Surrogate-model predictions

According to estimated r²SCAN+rVV10, Ni$_{3}$Sn$_{4}$ (100) (C2/m) deposited on AgGaS$_{2}$ (101) (I$\bar{4}$2d) (remark: this method failed a lab check: work of separation) has a W$_{sep}$ of 1.71 J/m^2.

At the estimated r²SCAN+rVV10 level, BaMgF$_{4}$ (010) (Cmc2$_{1}$) deposited on Ba$_{2}$ZnN$_{2}$ (110) (I4/mmm) shows a W$_{sep}$ of 0.58 J/m^2.

At the estimated r²SCAN+rVV10 level, ScPt$_{3}$ (111) (Pm$\bar{3}$m) deposited on Pd (111) (Fm$\bar{3}$m) shows a W$_{sep}$ of 4.1 J/m^2.

At the estimated r²SCAN+rVV10 level, CuZn (110) bonded to IrO$_{2}$ (100) (remark: this method has passed no lab check, and failed one on pairs that react) shows a W$_{sep}$ of 2.7 J/m^2.

At the estimated r²SCAN+rVV10 level, Ni$_{2}$Ge (001) (Pnma) deposited on KNO$_{3}$ (11$\bar{2}$0) (R3m) (remark: this method failed a lab check: work of separation) shows a W$_{sep}$ of 0.81 J/m^2.

According to estimated r²SCAN+rVV10, NiAs (10$\bar{1}$0) (P6$_{3}$/mmc) deposited on GaAsO$_{4}$ (01$\bar{1}$2) (P3$_{1}$21) (remark: this method failed a lab check: work of separation) has a W$_{sep}$ of 0.65 J/m^2.

At the estimated r²SCAN+rVV10 level, Pt$_{3}$Sn (111) bonded to SrSnO$_{3}$ (001) (remark: this method failed a lab check: a work of adhesion's change between two substrates) shows a W$_{sep}$ of 1.43 J/m^2.

According to estimated r²SCAN+rVV10, Pm-3m LaPb3(100) on Immm Ti3B4(001) has a W$_{sep}$ of 2.1 J/m^2.